Surrogate-model predictions

crystal  space group  case  functional  remark  result
rutile SnO2  -  first-neighbour pair formed by substitutional In on the Sn site and a single Ni interstitial  surrogate HSE06  -  binding energy for all-neutral constituents 2.81 eV
diamond cubic Si  Fd-3m  K_Si-H_i complex  estimated HSE06  -  binding energy of the neutral pair 2.1 eV
α-quartz SiO2  -  Be on Si's site next to interstitial K  estimated HSE06  shallow levels aren't counted  +1/0 charge-state transition energy above the VBM 1.33 eV
sinoite (Si2N2O)  -  I in place of one N atom beside substitutional Be on the Si sublattice  ML-HSE06  shallow levels aren't counted  energy of the +2/+1 transition above the valence band top 0.52 eV
La2O3  -  Te atom at an interstitial site in the +2 charge state, hexagonal  ML-estimated r2SCAN  -  long-range migration barrier 1.13 eV
ZnTe  F-43m  1NN complex of an extra K atom between lattice sites with the Si-on-Zn substitution  surrogate HSE06  -  neutral complex dissociation energy 0.71 eV
zinc-blende SiGe  F-43m  Sc at a Ge site paired with an O atom at an interstitial site, an ordered alloy  estimated HSE06  -  neutral binding energy 0.53 eV
monoclinic ZrO2  -  Mo interstitial with charge +1  estimated r2SCAN  -  migration energy 2.67 eV
zinc-blende ZnS  F-43m  H atom at an interstitial site beside Mg on the Zn site  ML-HSE06  -  pair binding energy at total charge +1 0.18 eV
wurtzite AlN  -  nearest-neighbour pair of Ca on the Al sublattice and the N_i defect  surrogate HSE06  -  association energy for Ca_Al(-1) + N_i(-1) → Ca_Al–N_i(-2) -0.19 eV
monoclinic HfO2  P21/c  first-neighbour pair formed by Cu at an interstitial site and interstitial Be  surrogate HSE06  -  binding energy of the +4 complex -0.74 eV
SiC  -  interstitially diffusing Mg carrying total charge 0, 4H  ML-predicted r2SCAN  -  activation energy for migration 2.11 eV
zinc-blende InP  F-43m  As_In-P_In pair  ML-predicted HSE06  shallow levels aren't counted  ε(+2/+1) referenced to the valence band edge 0.94 eV
wurtzite ZnO  P63mc  nearest-neighbor pair of Y in place of one Zn atom and P substituting for Zn  surrogate HSE06  shallow levels aren't counted  transition level above valence band (+4/+2) 1.24 eV
alpha-SnO  -  Mo on Sn's site next to Si on Sn's site  estimated HSE06  shallow levels aren't counted  +2/+1 thermodynamic level (from VBM) 0.4 eV
Cu2O  Pn-3m  Fe(i), q = +3, cuprite  ML-HSE06  -  rate-limiting migration barrier 0.57 eV
zinc-blende CdTe  -  silicon atom occupying a cadmium site paired with a H_i interstitial  ML-HSE06  shallow levels aren't counted  (+3/+1) level measured from the valence band maximum 0.48 eV
GaN  P63mc  Fe on Ga moving with a neighbouring V_Ga in the -4 charge state, wurtzite  surrogate HSE06  -  migration barrier 2.1 eV
HfZrO4  -  Fe in interstitial configuration carrying total charge +4, ordered ferroelectric  estimated r2SCAN  -  diffusion barrier 2.48 eV
bixbyite Sc2O3  -  vacancy-assisted Cd on Sc sites (with V_Sc) in charge state -4  ML-predicted r2SCAN  -  diffusion barrier 2.37 eV
Ga2O3  C2/m  Mn_Ga bound to a nearest-neighbour Ga vacancy in charge state -2, β-phase  ML-predicted r2SCAN  -  energy barrier for diffusion (excluding formation) 2.36 eV
c-BN  -  Be on B's site next to Cl on N's site  ML-HSE06  -  binding energy of the pair in charge state +1 2.11 eV
bixbyite In2O3  Ia-3  1NN complex of Ta substituting for In with N on the O sublattice  ML-HSE06  -  energy gain upon N_O(+1) + Ta_In(+2) → N_O–Ta_In(+3) -0.27 eV
β-Si3N4  P63/m  tin at a silicon site paired with a silicon atom at an interstitial site  ML-predicted HSE06  -  binding energy of the pair in charge state 0 2.06 eV
rhombohedral LaAlO3  -  Mo on La's site next to Se on O's site  ML-predicted HSE06  shallow levels aren't counted  charge transition level (+7/+5) below the conduction band minimum 5.12 eV
rock-salt MgO  -  Fe_Mg with a neighbouring V_Mg in the -1 charge state  ML-predicted HSE06  -  migration barrier 2.23 eV
α-Al2O3  R-3c  La occupying one Al site next to the Mo_Al substitutional defect  ML-predicted HSE06  -  complex binding energy for total charge -1 0.43 eV
rutile TiO2  P42/mnm  Ge on Ti's site next to interstitial H  ML-estimated HSE06  -  binding energy with pair and constituents neutral -0.01 eV
zinc-blende GaAs  -  O in place of one As atom next to interstitial Cl  surrogate HSE06  shallow levels aren't counted  E(+2/0) − E_VBM 0.18 eV